| compound | space group | system | functional | remark | result |
|---|---|---|---|---|---|
| AuPd$_3$Zn$_9$ | C2/m, no. 12 | - | ML-r2SCAN | - | reflectance (450 nm) 58.0 % |
| Al$_8$CuY$_2$ | P4/mmm, no. 123 | - | ML-r2SCAN | - | reflectance (450 nm) 62.8 % |
| IrLaP$_2$Rh | C2/m, no. 12 | - | ML-r2SCAN | - | absorption of a small sphere in water (700 to 1350 nm) 6.05 μm²/μm³ |
| C$_{11}$H$_{12}$N$_4$ | P$\bar{1}$, no. 2 | C vacancy defect | ML-HSE06 | further charges may be stable | transition level below conduction band (0/-1) 1.00 eV |
| Ag$_5$AlZr$_6$ | P4/mmm, no. 123 | - | ML-r2SCAN | - | states at Fermi level 0.75 per eV per atom |
| potassium hexafluoroarsenate | R$\bar{3}$, no. 148 | - | ML-r2SCAN with spin–orbit coupling | - | valence spin splitting coefficient α 0.0000 eV Å |
| AlO$_9$WY$_3$ | P6$_3$, no. 173 | - | ML-r2SCAN | - | vibrational free energy (600 K) -39 meV/atom |
| HfSi/AlN (000$\bar{1}$) | - | - | ML-r2SCAN with HSE06 band edges | this method failed a lab check | hole barrier 3.47 eV |
| Sn6CuGe5O17 | P4mm | - | ML-r2SCAN+rVV10 | - | largest atomic moment 0.57 μB |
| CaGe$_2$MgRh$_2$ | P4mm, no. 99 | - | ML-r2SCAN | - | estimated band gap with spin-orbit coupling 0.00 eV |
| Ba$_3$OTe$_2$ | P$\bar{3}$m1, no. 164 | - | ML-r2SCAN+rVV10 | - | highest longitudinal phonon frequency at gamma 311 cm-1 |
| LiNb$_4$Zn$_3$ | P4/mmm, no. 123 | - | ML-r2SCAN | - | elastic constant (C66) 69.4 GPa |
| Nb$_2$O$_8$ZnZr | P2, no. 3 | F dopant on an O site, in the growth that favours it most | ML-r2SCAN with HSE06 band edges | further charges may be stable | formation energy with Fermi level at valence band top (charge -1) 5.19 eV |
| CoP$_6$Ta$_3$ | P6$_3$22, no. 182 | - | ML-r2SCAN | - | elastic constant (C11) 317 GPa |
| Pt$_6$SiZn$_2$ | P$\bar{6}$2m, no. 189 | - | ML-r2SCAN | - | absorption of a small sphere in water (400 to 700 nm) 15.8 μm²/μm³ |
| Co$_4$TiZn | F$\bar{4}$3m, no. 216 | - | ML-r2SCAN | - | mean interband ε2 from 800 to 2500 nm 54.2 |
| Sr3SnTeS3 | R3m | neutral Te vacancy | ML-r2SCAN | - | change of the net moment by a vacancy 0.000 μB |
| TaHSe2 | R3m | - | ML-r2SCAN+rVV10 | - | electron mass (along c) 0.48 m_e |
| CaScRuO6 | P21212 | - | ML-r2SCAN | - | magnetisation 0.086 T |
| OsP$_4$Si$_4$ | P4/n, no. 85 | - | ML-HSE06 | - | birefringence 0.075 |
| Ag$_2$Pb$_3$Se$_6$ | C2/m, no. 12 | - | ML-r2SCAN | - | states at Fermi level with spin-orbit coupling 0.394 per eV per atom |
| Mg4Ge2Te3Se6 | P-1 | - | ML-r2SCAN+rVV10 | - | vibrational free energy (100 K) 22.1 meV/atom |
| CoF$_6$NiSr | Pmna, no. 53 | - | ML-r2SCAN+U shifted to the HSE06 gap | - | onset of direct absorption at 1 per μm 5.87 eV |
| AgLa$_2$Mg$_2$ | Immm, no. 71 | - | ML-r2SCAN | - | permittivity at 633 nm (ε1) -11.1 |